crystal	symmetry	method	incompressibility [GPa]
Ca$_{8}$Cl$_{3}$Si$_{12}$	No. 65	ML-r²SCAN	57
CuTa$_{2}$O$_{6}$	No. 23	ML-r²SCAN+U	199
HgAl2GeSb4	I-42m	ML-r²SCAN	51.7
Sr$_{2}$Hf$_{2}$ZrPbO$_{9}$	No. 62	ML-r²SCAN	163
SrY2NiO5	Immm	ML-r²SCAN+U	144
Ba$_{8}$Mn$_{8}$O$_{21}$	No. 6	ML-r²SCAN+rVV10	114
Ta$_{3}$Co$_{2}$Si	No. 227	ML-r²SCAN	235
GeSi6Te12S2	I-4	ML-r²SCAN	10.1